Every entry in this file is a machine-learned estimate of what the listed functional would return, not a calculated or measured result. Some random noise has been added.

Note on the sodium–silicon complex (Na_Ca–Si_F) in cubic CaF2: pairing energy (isolated defects minus complex) for neutral defects with ML-HSE is 3.6 eV.
ML-HSE | a Cl–P defect pair (Cl_{i}–P_{Al}) in B3 aluminum arsenide | E_bind (neutral defects, energy cost of separating the pair) | about 1.4 eV
For the antimony–ruthenium complex (Sb<sub>O</sub>–Ru<sub>i</sub>) in θ-Al<sub>2</sub>O<sub>3</sub>, the ML-HSE pairing energy (energy released on pairing) for neutral defects is 4.4 eV.
Entry for the complex formed by a manganese dopant on a gallium site and a nickel dopant on a gallium site in AsGa: ML-HSE binding energy Eb (positive = bound) for neutral defects = about 0.9 eV.
In ML-HSE, the E_bind (neutral pair from neutral constituents, positive means attraction) associated with a complex of a carbon substitutional on silicon and an iron interstitial defect in ZrSiO₄ (No. 141) is 1.5 eV.
For the (As_Sb–Br_Sb) defect complex in GaSb, the binding energy (positive if they attract) (between neutral defects) at the ML-HSE level of theory is 0.1 eV.
ML-HSE binding energy (positive if they attract) (between neutral defects) for the O–Re complex (O_{i}–Re_{In}) in InGaZnO4 (indium gallium zinc oxide) (P2/m, an ordered alloy): about 1.15 eV.
Based on ML-HSE, the binding energy (positive if they attract) (between neutral defects) for a gallium–oxygen defect pair (Ga_Zr–Oᵢ) in monoclinic zirconia is estimated at about 0.4 eV.
